Machine-learning estimates, not calculations

| crystal | functional | remark | result |
|---|---|---|---|
| cubic MgPd(100)/cubic GdSb(100) | surrogate r2SCAN+rVV10 | - | separation work 2.58 J m⁻² |
| hexagonal YCo<sub>5</sub>(10-10)/trigonal GeO<sub>2</sub>(10-10) | surrogate r2SCAN+rVV10 | this method failed a lab check: work of separation | separation work 3.42 J m⁻² |
| Fm-3m LaSb(100) on P4/mmm Sr2Nb5O9(001) | surrogate r2SCAN+rVV10 | - | separation work 0.84 J m⁻² |
| Ga(010)/Nb<sub>2</sub>O<sub>5</sub>(100) (B-type pentoxide structure) | surrogate r2SCAN+rVV10 | this method failed a lab check: a work of adhesion's change between two substrates | ideal work of separation (W<sub>sep</sub>) 0.74 J m⁻² |
| Fm-3m Co2MnAl(110) on R-3m BaGeF6(11-20) | surrogate r2SCAN+rVV10 | this method failed a lab check: work of separation | separation work 0.57 J m⁻² |
| tetragonal Sn(110)/cubic GaAs(110) | surrogate r2SCAN+rVV10 | this method failed a lab check: work of separation | separation work 0.78 J m⁻² |
| orthorhombic ZnAs(010)/cubic Ge(100) | surrogate r2SCAN+rVV10 | - | separation work 1.24 J m⁻² |
| orthorhombic CrB(010)/cubic Nb<sub>3</sub>Pt(110) | surrogate r2SCAN+rVV10 | - | separation work 5.43 J m⁻² |
| cubic CoGa(110)/tetragonal AgLaOS(102) | surrogate r2SCAN+rVV10 | this method failed a lab check: work of separation | separation work 1.09 J m⁻² |
| cubic Ge(110)/orthorhombic FeP<sub>2</sub>(010) | surrogate r2SCAN+rVV10 | - | separation work 1.72 J m⁻² |
| Ga(010) on V-ended VB2(0001) (aluminium diboride structure) | surrogate r2SCAN+rVV10 | this method has passed no lab check, and failed one on pairs that react | ideal work of separation (W<sub>sep</sub>) 3.99 J m⁻² |
| monoclinic Ba<sub>3</sub>P<sub>14</sub>(010)/cubic InSb(100) | surrogate r2SCAN+rVV10 | - | separation work 0.73 J m⁻² |
| Au(111)/Li<sub>3</sub>PO<sub>4</sub>(010) (lithiophosphate structure) | surrogate r2SCAN+rVV10 | this method failed a lab check: a work of adhesion's change between two substrates | ideal work of separation (W<sub>sep</sub>) 0.55 J m⁻² |
| F-43m NiMnSb(100) on Fm-3m TaC(100) | surrogate r2SCAN+rVV10 | - | separation work 2.36 J m⁻² |
| CuAu(101)/C(110) (diamond structure) | surrogate r2SCAN+rVV10 | this method failed its lab check | ideal work of separation (W<sub>sep</sub>) 2.49 J m⁻² |
| cubic Mo<sub>3</sub>Ge(111)/hexagonal SrIn<sub>2</sub>P<sub>2</sub>(0001) | surrogate r2SCAN+rVV10 | this method failed a lab check: work of separation | separation work 3.15 J m⁻² |